Estimates, from a fitted model

For each compound: ML-estimated unit-cell parameter a [Å]; ML-estimated volume modulus [GPa]
ScPd₃B (Pm3̄m) = 4.126, 163
Hf₂Ni₂₁Al₆ (Fm3̄m) = 6.65, 182
Ta₆Ni₁₆Si₆.₉₈Ge₀.₀₂ (Fm3̄m) = 10.45, 222
Ti₅.₀₈Si₂.₇₇₆O₀.₀₀₂₉Al₀.₁₄₁₁ (P6₃/mcm) = 7.52, 138
Bi₂NiO₆Ti (P4mm) = 4.593, 98
Ba₃LaScSe₆ (R3̄c) = 12.15, 45.3
RbCuN₂ (P4₂/mmc) = 5.624, 25.6
Rh₀.₄₈V₀.₅₂ (Fm3̄m) = 2.977, 226